Machine-learning estimates, not calculations

HfO$_2$ (Pca2$_1$, orthorhombic), P-on-Hf substitution complexed with the H interstitial by estimated HSE06 hybrid DFT (remark: shallow levels aren't counted) => (+2/0) defect level above the top of the valence band 3.41 eV
4H-SiC (P63mc), vacancy of Si next to interstitial Li by ML-estimated HSE06 hybrid DFT => E$_b$ for Fermi level at the conduction band minimum (positive means attraction) 4.6 eV